Estimates, from a fitted model

# ML-estimated volume per atom V₀ [Å³]; ML-estimated shear modulus [GPa]; ML-estimated bulk modulus B [GPa]
CuCr0.2Rh0.8O2 is 11.52 47.3 180
K0.5Cs0.5MnP is 25.4 19.1 28
RbV3S2O12 is 13.20 31.1 43
Ta2H15N6F7 is 8.84 13.8 22
K3Ta5S4H8N24 is 14.22 14.6 23
P2CSe1.9Te0.1O2F2 is 20.0 6.1 10
Pd7Pt3 (C2/m) is 14.80 57 230
Cr3Ni0.7Cu0.3Al6 is 14.14 77 120
K2CS3 is 26.3 6.8 15
Pr2Gd3Co3As8 is 20.2 52 80
Eu3Cd2Cu2P4 is 21.7 39.7 63
CoNi2Ge2 is 12.55 68 170
SiIr2O6 is 10.25 94 260
MnTlAs3Se6 is 25.6 13.7 28
Gd4Al5Br2 is 23.8 37.9 61
Ba0.3Ca0.7Ag2F8 is 15.51 11.2 23
Sr3Rh2O6 (R-3c) is 13.46 56 140
Co2TeBr2O3 (Pccn) is 18.97 18.1 32
ClKNb2NiO10 is 14.76 26.2 43
COS6 is 22.5 5.8 9
C2H2Cl3SF5 is 16.32 3.35 6.6
TeH2C4S is 16.25 5.6 11
Zr8.5Hf0.5Mo4MgO0.84 is 19.67 45.8 130
CdH8C2S2N2O4 is 12.07 7.4 15